Estimated by a model fitted to DFT

At the ML-predicted HSE06 level, the Ni_i defect as a nearest neighbour of Sr at a site normally held by Hf in polar orthorhombic HfO2 (remark: shallow levels aren't counted) shows a transition level above valence band (+2/+1) of 1.19 eV.
At the ML-predicted HSE06 level, H occupying one Si site next to In substituting for Si in c-Si (remark: shallow levels aren't counted) shows a E(0/-1) − E_VBM of 0.13 eV.
According to ML-predicted HSE06, one Sn atom in place of a host Zr atom and Cl on the O sublattice side by side in monoclinic ZrO2 (space group P21/c) (remark: shallow levels aren't counted) has a +3/+1 level relative to the VBM of 0.43 eV.